Q: What does ML-r²SCAN give for I$_3$Ni$_7$S$_2$ [P$\bar{4}$m2, No. 115]?
A: The predicted band gap E$_g$ is 0.0 eV.

Task: estimate the ML-HSE06 result for 90.2SiO$_2$–3.6Y$_2$O$_3$–6.2TiO$_2$ glass (mol%) (remark: a learned potential made the glass).
Answer: predicted band gap E$_g$ including band-tail states 5.2 eV

Q: What does ML-r²SCAN give for Sc$_4$Se$_7$S [P1, No. 1]?
A: The r2SCAN-BTE orientationally averaged lattice thermal conductivity at 300 K in the isotopically pure limit is 1.7 W/m·K.

Task: estimate the ML-r²SCAN+rVV10 result for N$_8$H$_{16}$Al$_4$I$_4$S$_4$ [P4/n, No. 85].
Answer: hole mass 2.1 m₀